Rough figures, taken from calculations and perturbed at random.

Note on a crystalline NbVN2 electrode on HfO2 (remark: a learned potential made the glass): rigid work of separation with approximate r2SCAN meta-GGA is 2.26 J/m².
For WSi2N4 monolayer contacted by W(111), approximate r2SCAN+rVV10 gives the unrelaxed W_sep as 0.64 J/m².
Here the rigid work of separation for a crystalline WZrN2 electrode on HfO2, with 4.5 O/nm² at the interface (remark: a learned potential made the glass) is given by approximate r2SCAN meta-GGA as 4.61 J/m².
The predicted rigid work of separation for a crystalline MoTiN2 electrode on HfSiO4 (remark: a learned potential made the glass), using approximate r2SCAN meta-GGA, is about 0.85 J/m².
Checked the approximate r2SCAN meta-GGA rigid work of separation for a largely disordered AlSr electrode on Al2O3 (remark: a learned potential made the glass) and got about 2.5 J/m².
Entry for PtS2 monolayer contacted by Td-MoTe2: approximate r2SCAN+rVV10 unrelaxed W_sep = 0.65 J/m².
The approximate r2SCAN+rVV10 functional places the unrelaxed W_sep for WSi2N4 monolayer contacted by Pt(100) at 0.61 J/m².
Going by approximate r2SCAN meta-GGA, the rigid work of separation for a crystalline HfZr electrode on Al2O3, with 4.5 O/nm² at the interface (remark: a learned potential made the glass) should be 2.69 J/m².
When monolayer BiOI on ZrC(100) is treated with approximate r2SCAN+rVV10, the unrelaxed W_sep is 0.40 J/m².
In the case of MoTe2 monolayer contacted by Ti3C2Cl2, the unrelaxed W_sep from approximate r2SCAN+rVV10 is 0.15 J/m².
In this work, the unrelaxed W_sep for phosphorene monolayer contacted by TiS2 at the approximate r2SCAN+rVV10 level is 0.98 J/m².
With approximate r2SCAN meta-GGA, the rigid work of separation for crystalline PtRh on amorphous ZrO2 with 7 O/nm² between them (remark: a learned potential made the glass) is 1.98 J/m².
Here the unrelaxed W_sep for Sb2Te3 monolayer contacted by Ta(110) (remark: the sheet didn't stay whole) is given by approximate r2SCAN+rVV10 as 4.0 J/m².
